Surrogate-model predictions

- GaN, Sr_Ga-Clᵢ: ML-predicted hybrid DFT (HSE06) pair binding energy (positive = bound) for Fermi energy at mid-gap 0.99 eV
- 4H-SiC, Ga_Si-Nᵢ: ML-predicted hybrid DFT (HSE06) pair binding energy (positive = bound) for Fermi energy at the conduction band edge -0.55 eV
- α-quartz SiO2 in P3221, N on O's site next to P on O's site: surrogate hybrid DFT (HSE06) pair binding energy (positive = bound) for neutral pair from neutral constituents 2.39 eV
- zinc-blende SiGe in F-43m, Se on Si's site next to interstitial F, an ordered alloy: surrogate hybrid DFT (HSE06) (remark: shallow levels aren't counted) (1−/0) defect level above the top of the valence band 0.96 eV
- Ru, Cr–vacancy pair moving on the Ru sublattice: surrogate DFT (r2SCAN) migration barrier 2.17 eV
- HfZrO₄ in No. 7, Mg_Hf-Zn_Hf, atomically ordered alloy: ML-estimated hybrid DFT (HSE06) pair binding energy (positive = bound) for (Mg_Hf-Zn_Hf)′′ formed from Mg_Hf′ + Zn_Hf′ 0.94 eV
- m-HfO₂, As_Hf-V_O: ML-predicted hybrid DFT (HSE06) (remark: shallow levels aren't counted) (0/1+) defect level above the top of the valence band 3.83 eV
- hexagonal La₂O₃, Te_O-Y_La: ML-predicted hybrid DFT (HSE06) pair binding energy (positive = bound) for (Te_O-Y_La)•••• formed from Te_O•••• + Y_La× 0.74 eV
- AlN, Ca_Al-Ta_Al: estimated hybrid DFT (HSE06) pair binding energy (positive = bound) for (Ca_Al-Ta_Al)•• formed from Ca_Al× + Ta_Al•• 0.37 eV
- Si2N2O in Cmc21, interstitial Co next to interstitial Fe: ML-hybrid DFT (HSE06) (remark: shallow levels aren't counted) (0/1+) defect level above the top of the valence band 4.68 eV
- Ge, Ge interstitial next to a vanadium interstitial: ML-predicted hybrid DFT (HSE06) (remark: shallow levels aren't counted) (0/1+) defect level above the top of the valence band 0.62 eV
- C-type Y₂O₃, Ge_Y-Li_Y: surrogate hybrid DFT (HSE06) (remark: shallow levels aren't counted) (3−/1−) defect level above the top of the valence band 4.15 eV
- rutile GeO2 in P42/mnm, Te on O's site next to interstitial Fe: surrogate hybrid DFT (HSE06) pair binding energy (positive = bound) for Fermi energy at mid-gap 0.57 eV
- β-Ga₂O₃, As_O-Sn_Ga: surrogate hybrid DFT (HSE06) (remark: shallow levels aren't counted) (4+/6+) defect level above the top of the valence band 0.83 eV
- MgO, Hᵢ-Niᵢ: surrogate hybrid DFT (HSE06) pair binding energy (positive = bound) for Fermi energy at the conduction band edge 0.53 eV
- monoclinic ZrO2 in P21/c, Nb on Zr's site next to W on Zr's site: ML-estimated hybrid DFT (HSE06) (remark: shallow levels aren't counted) (1−/0) defect level above the top of the valence band 4.42 eV